Zr6AuC4 (Cmcm, no. 63) by ML-r²SCAN → predicted electronic band gap 0.00 eV
Zn (zinc metal) (Fm-3m, no. 225), dilute As impurity by ML-r²SCAN → heat of solution with respect to the pure elemental solute 0.72 eV